Crystal; Symmetry; System; Theory; Remark; Result
CuAl3Se5; P1, No. 1; -; ML-r²SCANh; -; high-frequency dielectric constant 5.72
amorphous Hf34Y11Se55; -; -; ML-r²SCAN+rVV10; a learned potential made the glass; Young's modulus (Y) 69 GPa
CdCl2(0001) [R-3m] on top of MgSc2S4(100) [Fd-3m]; -; -; ML-r²SCAN+rVV10 with HSE06 band edges; -; ΔEv (CdCl2 relative to MgSc2S4) -1.74 eV
Ca2Sc3MnO7; R-3m, No. 166; -; ML-HSE06; -; estimated E_gap 0.20 eV
EuAsSi2; Fmmm, No. 69; -; ML-r2SCAN; -; shear modulus G 36.3 GPa
Na2Cu(CS3)2; P21/c, No. 14; -; ML-r2SCAN; without LO-TO splitting; highest Γ-point phonon frequency 992 cm-1
ZnGa2O4(100) [Fd-3m] with a WSi2(001) [I4/mmm] overlayer; -; -; ML-r²SCAN+rVV10 with HSE06 band edges; this method failed a lab check; n-type SBH 0.61 eV
InxGa1−xAs (x = 0.375)/ZnxMg1−xSe (x = 0.5625) heterojunction (substrate: GaSb(001)); -; -; ML-HSE06 with spin–orbit coupling; this method failed a lab check; ΔEc (Zn0.5625Mg0.4375Se relative to In0.375Ga0.625As) 0.90 eV
Sr3Bi2Se6; R-3m, No. 166; -; ML-r²SCAN+rVV10; without LO-TO splitting; highest Γ-point phonon frequency 193 cm-1
Pnnm Bi2O2S(011) on R-3m NaHoS2(10-14); -; -; ML-r²SCAN+rVV10 with HSE06 band edges; 4f levels left out; ΔEv (Bi2O2S relative to NaHoS2) -0.01 eV
Ca2CoNbO6; P21/c; (10-1) surface, from the bulk band edges; ML-HSE06; -; ionization potential 7.42 eV
LiF(100) [Fm-3m] on top of Ba4As2O(001) [I4/mmm]; -; -; ML-r²SCAN+rVV10 with HSE06 band edges; -; ΔEv (LiF relative to Ba4As2O) -6.08 eV
Sr3MoN4; C2/m, No. 12; -; ML-HSE06; -; estimated E_gap 3.02 eV
scandium orthovanadate (ScVO4); P21/c, No. 14; Sc self-interstitial, in the growth that favours it most; ML-r²SCAN with HSE06 band edges; further charges may be stable; midgap formation energy 0.32 eV
BaNiO3(11-20) [P63/mmc] with a TiH2(112) [I4/mmm] overlayer; -; -; ML-r²SCAN+rVV10 with HSE06 band edges; this method failed a lab check; n-type SBH 0.52 eV
NaYCd2Te2Se2; R-3m, No. 166; neutral Se vacancy defect, Se-rich; ML-r²SCAN+rVV10; -; formation energy 3.85 eV
SiSrOxNy glass (Si:Sr = 80:20, O:N = 71:29); -; -; ML-r2SCAN; a learned potential made the glass; low-frequency dielectric constant 7.40
InSbS3(001) [Pnma] on top of SiO2(101) [P41212]; -; -; ML-r²SCAN+rVV10; this method failed a lab check; work of separation 1.19 J m⁻²
silver(I) tellurite (Ag2TeO3); C2/m, No. 12; -; ML-r2SCAN; -; hole effective mass mh* 2.55 mₑ
Ge0.04Si0.25Te0.06S0.65 glass; -; -; ML-r²SCAN with HSE06's shift; "a learned potential made the glass; this method failed a lab check"; estimated Eg (Tauc) 2.26 eV
RbLaTe4; P4/nbm, No. 125; -; ML-r²SCAN+rVV10; -; shear modulus G 16.6 GPa
Ni2InAlO5; C2, No. 5; -; ML-HSE06; -; estimated E_gap 3.19 eV
Ca3Mg4CdC8O24; C2/c, No. 15; -; ML-HSE06; -; estimated E_gap 6.37 eV
Mg5Sn2Pb3O5; Fmmm, No. 69; -; ML-r²SCAN+rVV10; -; estimated E_gap 0.00 eV
Nb(110) deposited on Ta-terminated tungsten carbide-structured TaN(10−12); -; -; ML-r²SCAN+rVV10; this method failed a lab check; work of separation 4.16 J m⁻²
1L-InSe/TaC(100) interface; -; -; ML-r²SCAN+rVV10; -; energy per unit area to separate the interface into unrelaxed slabs 0.57 J m⁻²
arsenious sulfide (As2S3); C2/m, No. 12; S vacancy defect, in the growth that favours it most; ML-r²SCAN+rVV10 with HSE06 band edges; further charges may be stable; midgap formation energy 0.92 eV
Mo2SnO7; Pmn21; -; ML-r²SCAN+rVV10; -; conduction-band effective mass 1.82 mₑ
Al0.25Ga0.75P/AlP on GaP(001); -; -; ML-HSE06 with spin–orbit coupling; this method failed a lab check; ΔEv (Al0.25Ga0.75P relative to AlP) 0.45 eV
HfS3(001) [P21/m] with a NbN(100) [Fm-3m] overlayer; -; -; ML-r²SCAN+rVV10 with HSE06 band edges; this method failed a lab check; n-type SBH 0.26 eV
crystalline Ir3W on amorphous ZrO2; -; -; ML-r2SCAN; "a learned potential made the glass; this method failed a lab check"; effective work function (EWF) 4.66 eV
RaZn3(CO3)4; R32, No. 155; -; ML-r2SCAN; -; K0 107 GPa